Estimated by a model fitted to DFT

* film of Ti (0001) on CoSi2 (111): estimated r²SCAN+rVV10 (remark: this method has passed no lab check, and failed one on pairs that react) interface separation energy 4.59 J/m^2
* Pm-3m ScPd3 (111) on P4/mmm MnPt (101): estimated r²SCAN+rVV10 work of separation per unit area 3.8 J/m^2
* Pm-3m ScPd3 (100) on P4/nmm ThOS (001): estimated r²SCAN+rVV10 (remark: this method failed a lab check: work of separation) work of separation per unit area 1.8 J/m^2
* Cmcm LaRh (001) on P-4m2 InGaP2 (112) [zincblende (110)]: estimated r²SCAN+rVV10 (remark: this method failed a lab check: work of separation) work of separation per unit area 2.15 J/m^2
* I4/mmm Y2BiO2 (001) on P43212 SiO2 (001): estimated r²SCAN+rVV10 (remark: this method failed a lab check: work of separation) work of separation per unit area 3.61 J/m^2
* Fm-3m ErSb (100) on R-3m Sb2Te3 (0001): estimated r²SCAN+rVV10 (remark: this method failed a lab check: work of separation) work of separation per unit area 0.45 J/m^2
* Im-3m Fe (100) on P63/mmc Sr (10-10): estimated r²SCAN+rVV10 work of separation per unit area 1.76 J/m^2
* film of Pt3Sn (111) on RuB2 (210): estimated r²SCAN+rVV10 (remark: this method has passed no lab check, and failed one on pairs that react) interface separation energy 3.25 J/m^2
* P4/mmm CoPt (101) on Fddd TiSi2 (001): estimated r²SCAN+rVV10 work of separation per unit area 4.53 J/m^2
* Pm-3m HoMg (100) on F-43m InAs (100): estimated r²SCAN+rVV10 (remark: this method failed a lab check: work of separation) work of separation per unit area 2.79 J/m^2
* Pbcn FeAl3Si2 (001) on Im-3m Li (100): estimated r²SCAN+rVV10 work of separation per unit area 2.06 J/m^2
* Cmcm NiB (110) on P63/mmc Ta2AlC (0001): estimated r²SCAN+rVV10 work of separation per unit area 5.12 J/m^2
* I4/mmm NbGa3(001) on P63/mmc Mg(10-10): estimated r²SCAN+rVV10 work of separation per unit area 2.1 J/m^2
* Im-3m Fe (111) on P-3m1 Ag2F (10-10): estimated r²SCAN+rVV10 work of separation per unit area 2.23 J/m^2
* C2/m CuAl (10-1) on Fd-3m Ge (100): estimated r²SCAN+rVV10 (remark: this method failed a lab check: work of separation) work of separation per unit area 2.41 J/m^2
* Pm-3m MgPd(110) on I4/mmm Y2BiO2(103): estimated r²SCAN+rVV10 work of separation per unit area 1.46 J/m^2
* Pm-3m ScAl3 (100) on Pm-3m LaPb3 (110): estimated r²SCAN+rVV10 work of separation per unit area 1.58 J/m^2
* Pm-3m VRh3 (100) on I-42d ZnGeAs2 (100): estimated r²SCAN+rVV10 (remark: this method failed a lab check: work of separation) work of separation per unit area 3.11 J/m^2
* Cmcm ScSi(001) on I4/m Zr5Te4(110): estimated r²SCAN+rVV10 work of separation per unit area 1.28 J/m^2
* Fm-3m Pd (111) on I41/amd TiO2 (101): estimated r²SCAN+rVV10 (remark: this method failed a lab check: work of separation) work of separation per unit area 1.01 J/m^2
* P63/mmc Hf (0001) on Fm-3m La (111): estimated r²SCAN+rVV10 work of separation per unit area 2.58 J/m^2
* Pbcn V2C (111) on P212121 Rb2S5 (001): estimated r²SCAN+rVV10 (remark: this method failed a lab check: work of separation) work of separation per unit area 3.82 J/m^2
* Pmmn Cu3Sn(100) on I4/mmm TiGa3(101): estimated r²SCAN+rVV10 work of separation per unit area 2.52 J/m^2
* P-3m1 MgAl2C2 (10-11) on P-31m CaSb2O6 (11-20): estimated r²SCAN+rVV10 work of separation per unit area 1.81 J/m^2